Estimated by a model fitted to DFT

ML-estimated r2SCAN predicts that F migration by the vacancy mechanism in Cu (space group Fm-3m) (fcc, on Cu's site, paired with a vacancy of Cu) has a migration enthalpy of 0.7 eV.
ML-estimated HSE06 predicts that Li on Al's site next to Si on N's site in wurtzite AlN has a binding energy evaluated at mid-gap of 1.22 eV.
estimated HSE06 predicts that the Fe_In-Zr_In pair in zinc-blende InP has a binding energy with the Fermi level at the conduction band's bottom of 0.34 eV.
ML-predicted r2SCAN predicts that vacancy-mediated Ni_Ga (V_Ga partner) in the -4 charge state in Ga2O3 (space group C2/m) (β-phase) has a long-range migration barrier of 1.83 eV.
estimated HSE06 predicts that the Te_O-Zr_Hf pair in HfZrO4 (space group Pc) (an ordered alloy) (remark: shallow levels aren't counted) has a transition level above valence band (+4/+2) of 1.31 eV.
surrogate HSE06 gives the first-neighbour pair formed by the P-on-Al substitution and Ca substituting for Al in alpha-Al2O3 (remark: shallow levels aren't counted) a thermodynamic -3/-5 level above the valence band of 7.72 eV.
estimated HSE06 predicts that a nearest-neighbor pair of P at an O site and N in place of one O atom in wurtzite ZnO (space group P63mc) (remark: shallow levels aren't counted) has a +3/+2 level relative to the VBM of 0.43 eV.
surrogate HSE06 predicts that a vacancy left by a missing Hf atom adjacent to Be at a site normally held by Hf in baddeleyite-type HfO2 has a binding energy (positive if they attract) (Be_Hf(-2) + v_Hf(-2) → Be_Hf–v_Hf(-4)) of 0.6 eV.
ML-predicted r2SCAN predicts that Al migration by the interstitial mechanism in BN (space group F-43m) (zinc-blende, charge -1) has a rate-limiting migration barrier of 2.65 eV.
estimated HSE06 predicts that Zr on the La sublattice immediately neighbouring substitutional In on the La site in rhombohedral LaAlO3 has a binding energy of the -1 complex of 0.15 eV.
estimated HSE06 predicts that B atom at an interstitial site carrying total charge +1 in In2O3 (space group Ia-3) (bixbyite) has a long-range migration barrier of 1.56 eV.
ML-predicted HSE06 gives Sr on Be's site next to interstitial Cl in wurtzite BeO (space group P63mc) a binding energy (Fermi level at the conduction band's bottom) of 0.69 eV.
ML-estimated HSE06 predicts that a complex of magnesium replacing a tin atom and an yttrium atom occupying a tin site in rutile SnO2 has an association energy for Mg_Sn(-2) + Y_Sn(-1) → Mg_Sn–Y_Sn(-3) of -0.73 eV.
ML-estimated HSE06 gives the N_F substitutional defect and Ga at a site normally held by Ca side by side in CaF2 (space group Fm-3m) a binding energy of the complex formed via Ga_Ca(+1) + N_F(0) → Ga_Ca–N_F(+1) of 1.21 eV.
ML-HSE06 predicts that an extra F atom between lattice sites immediately neighbouring the Ga vacancy in zinc-blende GaAs has a defect-pair binding energy for v_Ga(-1) + F_i(-1) → v_Ga–F_i(-2) of 0.85 eV.
ML-HSE06 predicts that Li at a site normally held by Zn with the K-on-Ga substitution as its nearest neighbour in crystalline InGaZnO4, with Ga and Zn ordered in rows (remark: shallow levels aren't counted) has a E(0/-1) − E_VBM of 1.03 eV.
estimated HSE06 predicts that La on the Si sublattice paired with a single Mn interstitial at nearest-neighbour distance in silicon has a binding energy (positive if they attract) (La_Si(0) + Mn_i(+1) → La_Si–Mn_i(+1)) of 1.23 eV.
ML-predicted r2SCAN gives Ti hopping via vacancies in SiC (space group P63mc) (4H, on C's site, paired with a vacancy of C, charge -4) a migration barrier of 3.94 eV.
surrogate HSE06 gives Cl in place of one O atom paired with Sn at a Hf site in hafnon (HfSiO4) a binding energy (positive if they attract) (Fermi level at mid-gap) of 0.38 eV.
surrogate HSE06 predicts that a nearest-neighbor pair of the O vacancy and substitutional Re on the Zr sublattice in monoclinic ZrO2 (space group P21/c) has a binding energy (positive if they attract) (Re_Zr(+2) + v_O(+2) → Re_Zr–v_O(+4)) of -0.56 eV.
estimated HSE06 gives the 1NN complex of substitutional O on the Si site with one Mg atom in place of a host Si atom in alpha-quartz SiO2 (space group P3221) (remark: shallow levels aren't counted) a CBM-referenced depth of ε(+1/0) of 6.37 eV.
surrogate r²SCAN predicts that interstitial vanadium diffusion in α-quartz germanium dioxide (q = 0) has a migration barrier of 0.68 eV.
ML-HSE06 predicts that substitutional I on the Ge site next to the As-on-Ge substitution in germanium (remark: shallow levels aren't counted) has a CBM-referenced depth of ε(+1/0) of 0.14 eV.
ML-predicted HSE06 gives a C_O substitution next to Mg at a Cu site in cuprite Cu2O a binding energy for all-neutral constituents of 1.73 eV.